# Approximate values from a learned model for materials that may not exist (not simulated directly)

We ran ML-DFT-r2SCAN on hexagonal Au6 Cr1 Fe1 (space group P-6m2, #187) and found that its N(EF) including spin-orbit coupling is 0.424 per eV per atom.